Estimates, from a fitted model

Columns: ML-estimated band gap [electron volts]; ML-estimated mean atomic volume [Å³]; ML-estimated low-frequency dielectric constant; ML-estimated thermal conductivity [W m⁻¹ K⁻¹]; ML-estimated formation enthalpy [eV/at.]
Cs₂AgPS₄: 2.8 30.4 7.6 0.466 -0.9
Ba₉NdN₇: 1.2 25.3 32.9 0.91 -0.8
In₀.₆₄Mn₀.₃₆N: 1.0 12.65 23.1 14.2 -0.25
Y9SbAs3S13Ir: 1.6 21.7 18.1 1.14 -1.8
Cs₂.₈K₀.₂BP₂: 2.2 36.2 9.6 0.77 -0.52
Pr2GdGa2BiO9: 3.5 13.82 28.6 1.47 -2.8
Si(SrSe₂)₂ (P2₁/c, monoclinic): 2.9 27.8 11.0 0.89 -1.6
Li₃Ta₃(BO₆)₂: 4.6 10.66 29.3 2.96 -2.9
Na₂.₄H₀.₆BN₂: 3.4 12.87 9.2 3.07 -0.67
LiMnPS₄: 2.9 20.9 8.7 2.06 -0.9
Zn₀.₈₁Ca₀.₁₉O: 3.5 12.73 9.3 6.6 -2.1
K₃Sm₀.₉₉Ce₀.₀₁V₂O₈: 3.6 16.66 11.2 2.00 -2.7
SiAgBO₄: 4.5 10.83 6.8 3.22 -2.3
Sn₀.₄₁Ge₀.₅₉Te (Fm3̄m, cubic): 0.38 29.2 121 1.37 -0.25
KBi₃(BrO₂)₂: 2.9 20.9 25.2 0.88 -1.4
Na₅AlHg₂S₆: 2.7 23.0 10.7 0.68 -1.1
Li₂HgSiO₄ (Pc, monoclinic): 3.7 11.17 8.9 3.12 -2.2
AlCd₂S₄Tl: 2.6 24.3 15.3 1.03 -0.9
RbHo₁.₈₄Y₀.₁₆Ag₃Te₅ (Cmcm, orthorhombic): 1.3 30.1 14.8 0.57 -1.0
CuBiP₂Se₅.₈₅S₀.₁₅: 1.3 24.6 17.9 1.33 -0.22
HgO₀.₁S₀.₉: 1.7 23.5 17.8 0.61 -0.27
Eu₀.₆₁Mg₀.₃₉S: 2.0 23.3 12.4 1.78 -2.2
Yb₂ZnTe₄: 0.9 31.3 14.4 1.07 -1.2
Cs3Sb1.6Bi0.4Cl9: 2.8 33.2 11.7 0.328 -1.6
Ge₀.₇AsPb₀.₃: 0.57 24.0 24.8 2.36 -0.08
La₂IAs₂O₉: 4.5 15.65 11.5 2.11 -2.4
Sr₂Bi₀.₆Sb₁.₄S₃O₂: 1.9 22.6 38.1 0.90 -1.7
Mn0.23TePb0.77: 0.48 31.8 101 1.00 -0.37
Mn2TeS: 2.2 23.3 13.8 2.16 -0.74
Co2Se3: 0.32 16.52 19.3 2.59 -0.37
AuIn₅Se₈: 1.1 27.7 12.3 1.27 -0.55
Gd₀.₉La₀.₁H₃O₃: 5.6 9.13 14.0 2.49 -2.1